Q: What does ML-r²SCAN give for non-crystalline SiMgOxNy (Si:Mg = 80:20, O:N = 66:34) (remark: a learned potential made the glass)?
A: The predicted electronic gap counting tail states is 3.51 eV.

Task: estimate the ML-r2SCAN+rVV10 result for half-Heusler YPtSb (110) on top of zinc-blende BeTe (100), coincidence cell 2 (remark: this method failed a lab check).
Answer: interface separation energy 1.26 J/m²

Task: estimate the ML-r²SCAN result for a neutral scandium vacancy (VSc) in ScIr₂P₂ (#115) (Sc-rich).
Answer: formation energy E_f 3.32 eV

Task: estimate the ML-r2SCAN+rVV10 result for non-crystalline Hf₀.₇₈Zr₀.₁₁Te₀.₁₁O₂ (remark: a learned potential made the glass).
Answer: elastic modulus 132 GPa